At the ML-HSE06 level, Sc-site Zr (ZrSc) in cubic MgSc$_{2}$Se$_{4}$ in Fd$\bar{3}$m (remark: further charges may be stable) shows a (+1/0) donor level below the conduction band of 0.3 eV. At the ML-HSE06 level, interstitial Te (Te$_{i}$) in tetragonal Zn$_{3}$BeTe$_{4}$ in I$\bar{4}$2m (remark: further charges may be stable) shows a (+1/0) donor level below the conduction band of 2.4 eV. At the ML-HSE06 level, Te-site I (I$_{Te}$) in cubic Cu$_{3}$VTe$_{4}$ in P$\bar{4}$3m (remark: further charges may be stable) shows a (+1/0) donor level below the conduction band of 0.8 eV. At the ML-HSE06 level, interstitial H in Ag3ScO3 in R-3c (remark: further charges may be stable) shows a (+1/0) donor level below the conduction band of 0.1 eV. At the ML-HSE06 level, Sr-site La (LaSr) in monoclinic SrSeO$_{3}$ in P2$_{1}$/m (remark: further charges may be stable) shows a (+1/0) donor level below the conduction band of 1.5 eV. According to ML-HSE06, interstitial S (S$_{i}$) in monoclinic ordered CaTe$_{0.2}$S$_{0.8}$ in C2/m (remark: further charges may be stable) has a (+1/0) donor level below the conduction band of 2.5 eV. At the ML-r²SCAN with HSE06 band edges level, interstitial H in LuVO4 in I41/amd (remark: further charges may be stable) shows a (+1/0) donor level below the conduction band of 1.2 eV. According to ML-HSE06, Al-site Ca (CaAl) in hexagonal AlN in P6$_{3}$mc (remark: further charges may be stable) has a (+1/0) donor level below the conduction band of 5.2 eV. At the ML-r²SCAN+rVV10 with HSE06 band edges level, K-site Ba (BaK) in hexagonal K$_{5}$AuP$_{2}$ in P6$_{3}$/mmc (remark: further charges may be stable) shows a (+1/0) donor level below the conduction band of 0.1 eV. According to ML-r²SCAN with HSE06 band edges, a Ga-on-Mg antisite (GaMg) in tetragonal AgMg$_{2}$GaTe$_{4}$ in I$\bar{4}$2m (remark: further charges may be stable) has a (+1/0) donor level below the conduction band of 0.4 eV. At the ML-r²SCAN with HSE06 band edges level, O-site S (SO) in hexagonal Sn$_{5}$W$_{8}$O$_{22}$ in P6$_{3}$/m (remark: further charges may be stable) shows a (+1/0) donor level below the conduction band of 2.1 eV. According to ML-r²SCAN with HSE06 band edges, interstitial H in RaZnAsF in P4/nmm (remark: further charges may be stable) has a (+1/0) donor level below the conduction band of 0.0 eV. According to ML-HSE06, F-site W (WF) in α-CaF$_{2}$ (remark: further charges may be stable) has a (+1/0) donor level below the conduction band of 4.2 eV. According to ML-HSE06, interstitial H in SrO2 in P-3m1 (remark: further charges may be stable) has a (+1/0) donor level below the conduction band of 3.8 eV. According to ML-DD-RSH-CAM, interstitial Lu (Lu$_{i}$) in orthorhombic CdLu$_{2}$O$_{4}$ in Pnma (remark: further charges may be stable) has a (+1/0) donor level below the conduction band of 0.4 eV. According to ML-r²SCAN with HSE06 band edges, Mg on N's site in ScCrN3 in R3c (remark: further charges may be stable) has a (+1/0) donor level below the conduction band of 0.6 eV.